ML-DFT-r2SCAN gives CrSn4H3O10 (C2/m, No. 12) a distance to the next conduction band of 1.85 eV.

ML-r²SCAN+rVV10 gives Y2BiGaS6 (P2_1/m, No. 11) a distance to the next conduction band of 0.08 eV.

ML-DFT-r2SCAN gives Tb4Hf3O12 (P-1, No. 2) a distance to the next conduction band of 0.20 eV.

ML-r²SCAN+rVV10 predicts that C22H14Y4O4 (P2_1, No. 4) has a distance to the next conduction band of 0.01 eV.

ML-r²SCAN+rVV10 predicts that Ca3Al2P4 (Pnma) has a distance to the next conduction band of 0.07 eV.

ML-DFT-r2SCAN gives Y4Br3O4F (Pnma) a distance to the next conduction band of 0.04 eV.

ML-r²SCAN+rVV10 predicts that Sn16H10CdN6S2 (P-1, No. 2) has a distance to the next conduction band of 0.14 eV.

ML-r²SCAN+rVV10 gives Tl3SrI5 (P2_12_12_1, No. 19) a distance to the next conduction band of 0.02 eV.

ML-r²SCAN+rVV10 gives C8H20N10Ni (P2_1/c, No. 14) a distance to the next conduction band of 0.02 eV.

ML-DFT-r2SCAN predicts that Ba9Mo10Pb6N10O30 (R-3m, No. 166) has a distance to the next conduction band of 0.03 eV.

ML-DFT-r2SCAN gives Ca3O2(SeO4) (Cmc2_1, No. 36) a distance to the next conduction band of 1.03 eV.

ML-DFT-r2SCAN predicts that Mg9Be3As8 (P-3m1) has a distance to the next conduction band of 0.27 eV.

ML-r²SCAN+rVV10 gives MgHgZn2S4 (I-42m) a distance to the next conduction band of 1.60 eV.

ML-r²SCAN+rVV10 predicts that Ba2MnSe3 (Cmcm, No. 63) has a distance to the next conduction band of 0.40 eV.

ML-DFT-r2SCAN predicts that ordered LiI0.5Cl0.5 (Pcca, No. 54) has a distance to the next conduction band of 0.58 eV.

ML-DFT-r2SCAN gives MgLuAgF6 (P3) a distance to the next conduction band of 2.70 eV.

ML-DFT-r2SCAN predicts that Cu2CdGeO4 (Pmn2_1, No. 31) has a distance to the next conduction band of 2.51 eV.

ML-DFT-r2SCAN predicts that CsV3O6(TeO3)2 (P63) has a distance to the next conduction band of 0.00 eV.

ML-r²SCAN+rVV10 gives Ba2MgH6 (P-3m1) a distance to the next conduction band of 0.76 eV.

ML-r²SCAN+rVV10 gives PbGeF4 (P4/nmm) a distance to the next conduction band of 0.15 eV.

ML-DFT-r2SCAN predicts that aluminium niobate (AlNbO4) (P2/c, No. 13) has a distance to the next conduction band of 0.15 eV.

ML-r²SCAN+rVV10 gives Y2ScIn3Ag6Te12 (P-31c, No. 163) a distance to the next conduction band of 0.11 eV.

ML-r²SCAN+rVV10 predicts that UC5O6N2H2 (Cm, No. 8) has a distance to the next conduction band of 0.05 eV.

ML-DFT-r2SCAN predicts that LiAsSeS (P2_12_12_1, No. 19) has a distance to the next conduction band of 0.11 eV.